Estimated by a model fitted to DFT

baddeleyite-type HfO₂, (Al_Hf–Beᵢ) defect complex
functional: estimated DFT-HSE06
binding energy (positive if they attract) (Al_Hf(-1) + Be_i(+2) → Al_Hf–Be_i(+1)): 1.47 eV

GaN, (Fᵢ–Nᵢ) defect complex
functional: ML-estimated DFT-HSE06
binding energy (positive if they attract) (F_i(0) + N_i(+1) → F_i–N_i(+1)): 1.53 eV

alpha-Al2O3 (R-3c), C on Al's site next to interstitial Fe
functional: ML-DFT-HSE06
binding energy (positive if they attract) (C_Al(-3) + Fe_i(0) + e⁻ → C_Al–Fe_i(-4)): 3.29 eV

4H-SiC, sulfur substituting for carbon neighboring vanadium substituting for carbon
functional: ML-predicted DFT-HSE06
binding energy (positive if they attract) (S_C(+1) + vanadium_C(-1) → S_C–vanadium_C(0)): 0.89 eV